Surrogate-model predictions

Within surrogate r²SCAN+rVV10, Pm-3n Mo3Si(110) on Imm2 Cu2GeTe3(010) is found to have an interfacial work of separation of 2.74 J m-2.